Estimates, from a fitted model

compound | ML-estimated hardness [HV]
Zr0.97S0.04Se1.96: 175
CHf2: 900
InLiNiPdPt: 377
Al0.9O0.1: 329
NbSiTm: 698
Tm0.37Lu0.63FeB4: 2099
HoInP2: 535
Si31V17: 1238
Ag3Zn: 141
Ir2MnSi: 793
GePt7 (Fm-3m): 275
CuEuO3Y (Pnma): 578
Hg0.86Mn0.14Se: 70
Na5Te3: 76
Ir2Pd4Sc2Si: 666
F2Ta: 601
Cu3NbTe2S2: 366
Ti0.74W0.26C: 3521
F14Fe3K5: 157
ScRh3B0.91C0.09: 997
HfSi0.564Ge0.376: 1016
V2.66Rh5B1.3Si0.7 (P4/mbm): 941
Ti0.86Al0.14N: 2318
B2Fe2S: 903